SrTe (strontium telluride) [Fm3̄m], interstitial tellurium (Teᵢ), growth conditions most conducive to defect formation by ML-r²SCAN+rVV10 with HSE06 band edges (remark: further charges may be stable) → formation energy with Fermi level in mid gap 2.09 eV
AgAl₅S₈ [F4̄3m], magnesium in an interstitial position (Mgᵢ) by an ML model of the study of a defect (r²SCAN, against HSE06's band edges) (remark: further charges may be stable) → defect's formation energy in mid-gap, under the growth that favours it 2.29 eV
CdGeRb₂STe₃ [Cm], sulfur vacancy (VS), growth conditions most conducive to defect formation by ML-r²SCAN+rVV10 with HSE06 band edges (remark: further charges may be stable) → formation energy with Fermi level in mid gap 1.05 eV
Cd₈Ge₇Rb₁₆Sn [P1̄], copper-on-cadmium substitution (CuCd), growth conditions most conducive to defect formation by ML-r²SCAN with HSE06 band edges (remark: further charges may be stable) → formation energy with Fermi level in mid gap 0.59 eV
TiFeO3 [R-3], F on O's site by an ML model of the study of a defect (r²SCAN+rVV10, against HSE06's band edges) (remark: further charges may be stable) → defect's formation energy in mid-gap, under the growth that favours it 0.60 eV
MoSeS (molybdenum sulfide selenide) [P6₃mc], tantalum-on-molybdenum substitution (TaMo), growth conditions most conducive to defect formation by ML-r²SCAN+rVV10 with HSE06 band edges (remark: further charges may be stable) → formation energy with Fermi level in mid gap -0.38 eV
Cs₄SnTe₄ [P4̄3m], tin antisite on the tellurium site (SnTe), growth conditions most conducive to defect formation by ML-r²SCAN with HSE06 band edges (remark: further charges may be stable) → formation energy with Fermi level in mid gap 1.78 eV
BrMgNa₂Sb [P4/nmm], hydrogen in an interstitial position (Hᵢ) by an ML model of the study of a defect (r²SCAN, against HSE06's band edges) (remark: further charges may be stable) → defect's formation energy in mid-gap, under the growth that favours it 1.57 eV
AlFe₄Si₂V [R3̄m], nitrogen-on-silicon substitution (N_Si), growth conditions most conducive to defect formation by ML-r²SCAN with HSE06 band edges (remark: further charges may be stable) → formation energy with Fermi level in mid gap 5.79 eV
In₃Sc₂Se₆Y [C2/m], europium-on-yttrium substitution (EuY), growth conditions most conducive to defect formation by ML-r²SCAN+rVV10 with HSE06 band edges (remark: further charges may be stable) → formation energy with Fermi level in mid gap -0.23 eV
BaSb₂F₁₂ (barium hexafluoroantimonate) [P1̄], selenium-on-antimony substitution (SeSb), growth conditions most conducive to defect formation by ML-r²SCAN+rVV10 with HSE06 band edges (remark: further charges may be stable) → formation energy with Fermi level in mid gap 0.65 eV
AlAs (aluminum arsenide) [F4̄3m], silicon-on-aluminum substitution (SiAl), growth conditions most conducive to defect formation by ML-r²SCAN with HSE06 band edges (remark: further charges may be stable) → formation energy with Fermi level in mid gap 0.33 eV
RbMg2AlS4 [I-42m], interstitial Na by an ML model of the study of a defect (r²SCAN, against HSE06's band edges) (remark: further charges may be stable) → defect's formation energy in mid-gap, under the growth that favours it 0.43 eV
Ba2SnO4 [P42/ncm], interstitial H by an ML model of the study of a defect (r²SCAN, against HSE06's band edges) (remark: further charges may be stable) → defect's formation energy in mid-gap, under the growth that favours it 0.49 eV
In₂O₆PbRb₂ [C2/m], oxygen vacancy (VO), growth conditions most conducive to defect formation by ML-r²SCAN with HSE06 band edges (remark: further charges may be stable) → formation energy with Fermi level in mid gap 0.90 eV
Cu₂RbS₄V [Ama2], nickel-on-copper substitution (Ni_Cu), growth conditions most conducive to defect formation by ML-r²SCAN with HSE06 band edges (remark: further charges may be stable) → formation energy with Fermi level in mid gap 0.40 eV